# Neural-network predictions for known or invented materials (not first-principles results)

| Crystal | Symmetry | Theory | Predicted band gap [eV] |
|---|---|---|---|
| IBrN2O6 | P212121 | ML-hybrid DFT (HSE06) | 3.53 |